Surrogate-model predictions

compound	theory	remark	work of separation [J/m²]
cubic Rb2O(111) grown on cubic Rb2PbCl6(111)	ML-estimated r²SCAN+rVV10	-	0.88
cubic Sc3InN(100) grown on tetragonal SrAu2O4(112)	ML-estimated r²SCAN+rVV10	this method failed a lab check: work of separation	6.12
cubic Sc3InN(100) grown on λ-NdBO3(101)	ML-estimated r²SCAN+rVV10	this method failed a lab check: work of separation	1.37
orthorhombic GdAlO3(100) grown on monoclinic HfSe3(10-1)	ML-estimated r²SCAN+rVV10	-	0.87